Surrogate-model predictions

With surrogate HSE06, we obtain for an interstitial manganese atom neighboring a gallium antisite on the arsenic site (Mn_i–Ga_As) in zinc-blende GaAs (F-43m) a binding energy (positive if they attract) (Ga_As(-1) + Mn_i(+1) → Ga_As–Mn_i(0)) of 1.59 eV.